Machine-learning estimates, not calculations

When a Zr2InN(10-10) (P63/mmc)/TaGe2(10-10) (P6222) junction is calculated with ML-r2SCAN+rVV10, the work of separation is 2.71 J/m². When a PdHg(111) (P4/mmm)/FePt(101) (P4/mmm) junction is calculated with ML-r2SCAN+rVV10, the work of separation is 2.61 J/m². We ran ML-r2SCAN+rVV10 on the β-YF3-type YF3(010)/Pd(001) interface (remark: this method failed a lab check: a work of adhesion's change between two substrates) and found that its work of separation is 0.51 J/m². When a ZrB12(100) (Fm-3m)/TiAl3(001) (I4/mmm) junction is calculated with ML-r2SCAN+rVV10, the work of separation is 4.3 J/m². We ran ML-r2SCAN+rVV10 on Im-3m Na(100) on Fm-3m SrS(100) (remark: this method failed a lab check: work of separation) and found that its work of separation is 0.45 J/m². When a LaSe(100) (Fm-3m)/Y3Ge5(001) (Fdd2) junction is calculated with ML-r2SCAN+rVV10, the work of separation is 1.29 J/m². We ran ML-r2SCAN+rVV10 on R-3m KErS2(0001) on Fm-3m Na2Se(110) and found that its work of separation is 0.3 J/m². When a HfIr3(111) (Pm-3m)/Ti3AlC2(0001) (P63/mmc) junction is calculated with ML-r2SCAN+rVV10, the work of separation is 5.64 J/m². When a NbN(10-10) (P-6m2)/Ba2BiSbO6(11-20) (R-3) junction is calculated with ML-r2SCAN+rVV10 (remark: this method failed a lab check: work of separation), the work of separation is 1 J/m². When Fm-3m Ag(110) on I-42d SiO2(100) is calculated with ML-r2SCAN+rVV10 (remark: this method failed a lab check: work of separation), the work of separation is 1.57 J/m². We ran ML-r2SCAN+rVV10 on a LaYO3(001) (Pnma)/MgSiAs2(001) (I-42d) junction and found that its work of separation is 1.38 J/m². When a MgSiAs2(001) (I-42d)/Sb2Se3(100) (Pnma) junction is calculated with ML-r2SCAN+rVV10, the work of separation is 0.69 J/m². We ran ML-r2SCAN+rVV10 on P21/c Co2Al9(101) on Pnnm InS(101) (remark: this method failed a lab check: work of separation) and found that its work of separation is 1.55 J/m². We ran ML-r2SCAN+rVV10 on a BaSnO3(110) (Pm-3m)/Na2S5(110) (Pnma) junction and found that its work of separation is 0.81 J/m². When a CaSnO3(001) (Pnma)/RbCaF3(110) (Pm-3m) junction is calculated with ML-r2SCAN+rVV10, the work of separation is 1.14 J/m². When a W2C(010) (Pbcn)/ZrTe2(0001) (P-3m1) junction is calculated with ML-r2SCAN+rVV10, the work of separation is 1.67 J/m². When a TaN(10-11) (P-6m2)/YMg(100) (Pm-3m) junction is calculated with ML-r2SCAN+rVV10, the work of separation is 3.2 J/m². When a LaSb(100) (Fm-3m)/AlGaN2(010) (Pmc21) [wurtzite (10-10)] junction is calculated with ML-r2SCAN+rVV10 (remark: this method failed a lab check: work of separation), the work of separation is 1.23 J/m². We ran ML-r2SCAN+rVV10 on a CuI(100) (F-43m)/BaHfN2(001) (P4/nmm) junction and found that its work of separation is 1.1 J/m². We ran ML-r2SCAN+rVV10 on a Nb3Au(110) (Pm-3n)/TiSi2(021) (Cmcm) junction and found that its work of separation is 4.21 J/m². We ran ML-r2SCAN+rVV10 on Fm-3m CaS(100) on P4/nmm SnO(001) and found that its work of separation is 0.29 J/m². We ran ML-r2SCAN+rVV10 on C2/m Ca3V2O8(11-2) on I-42d CuGaSe2(103) and found that its work of separation is 0.85 J/m². When a Sr3SnO(100) (Pm-3m)/Mo3Si(100) (Pm-3n) junction is calculated with ML-r2SCAN+rVV10, the work of separation is 2.54 J/m². When Y(0001) on Ga2O3(0001) (corundum structure) is calculated with ML-r2SCAN+rVV10 (remark: this method failed a lab check: a work of adhesion's change between two substrates), the work of separation is 3.01 J/m². When a LaRh(010) (Cmcm)/W(100) (Pm-3n) junction is calculated with ML-r2SCAN+rVV10, the work of separation is 3.1 J/m². When the rock salt-type SrO(110)/CuAu(101) interface is calculated with ML-r2SCAN+rVV10 (remark: this method failed a lab check: a work of adhesion's change between two substrates), the work of separation is 1.16 J/m². When R3m MoS2(0001) on Fd-3m Ge(111) is calculated with ML-r2SCAN+rVV10, the work of separation is 0.45 J/m². We ran ML-r2SCAN+rVV10 on Pm-3m TbHg(111) on P63/mmc Pt2Si3(0001) and found that its work of separation is 2.94 J/m². We ran ML-r2SCAN+rVV10 on Fd-3m LuRh2(100) on Fd-3m LaRu2(100) and found that its work of separation is 4.33 J/m². When Pm-3m ScPt3(111) on Pm-3m SrHg(110) is calculated with ML-r2SCAN+rVV10, the work of separation is 2.4 J/m². We ran ML-r2SCAN+rVV10 on an Ag(110) (Fm-3m)/TaIrTe4(001) (Pmn21) junction and found that its work of separation is 0.9 J/m². We ran ML-r2SCAN+rVV10 on a Ni3N(10-11) (P6322)/SrSe(100) (Fm-3m) junction (remark: this method failed a lab check: work of separation) and found that its work of separation is 1.42 J/m².